Machine-learning estimates, not calculations

compound  functional  remark  ideal work of separation (W_sep) [J/m2]
P4/mcc TaTe4(100) on P-3m1 PdTe2(0001)  ML-predicted r2SCAN+rVV10  -  0.37
Li2O(111) [Fm-3m] covered by Pt2Si3(0001) [P63/mmc]  ML-predicted r2SCAN+rVV10  this method failed a lab check: work of separation  1.26
TaSi2(0001) [P6422] covered by TiSe2(0001) [P-3m1]  ML-predicted r2SCAN+rVV10  -  1.04
Na3As(0001) [P63/mmc] covered by GaSb(110) [F-43m]  ML-predicted r2SCAN+rVV10  -  0.45
Pbcn V2C(110) on F-43m NiMnSb(110)  ML-predicted r2SCAN+rVV10  -  3.62
Cmce Ga(001) on P63/mmc LiO(10-10)  ML-predicted r2SCAN+rVV10  this method failed a lab check: work of separation  0.48
GaO2H(100) [Pnma] covered by BaPd(010) [Cmcm]  ML-predicted r2SCAN+rVV10  this method failed a lab check: work of separation  0.84
P42/mnm Ti2N(110) on P6/mmm TiB2(0001)  ML-predicted r2SCAN+rVV10  -  6.19
I4mm BaSrTi2O6(100) [perovskite (110)] on Cmc21 Bi2SiO5(100)  ML-predicted r2SCAN+rVV10  -  1.34
Pnma MoGe2(101) on P-3m1 MgBr2(0001)  ML-predicted r2SCAN+rVV10  this method failed a lab check: work of separation  0.39
Pm-3m NbRh3(110) on P6/mmm NbAu2(10-11)  ML-predicted r2SCAN+rVV10  -  3.98
CaCl2(110) [Pnnm] covered by TiRu(110) [Pm-3m]  ML-predicted r2SCAN+rVV10  this method failed a lab check: work of separation  0.7
Fm-3m Rh(111) on Fm-3m Mg2Sn(110)  ML-predicted r2SCAN+rVV10  this method failed a lab check: work of separation  2.94
BiInO3(010) [Pna21] covered by Ti3AlN(110) [Pm-3m]  ML-predicted r2SCAN+rVV10  this method failed a lab check: work of separation  4.28
P-421m BaSe3(001) on Fm-3m ScN(100)  ML-predicted r2SCAN+rVV10  -  0.52
Al2O3(01-12) [R-3c] covered by Mo3Ge(110) [Pm-3n]  ML-predicted r2SCAN+rVV10  this method failed a lab check: work of separation  1.99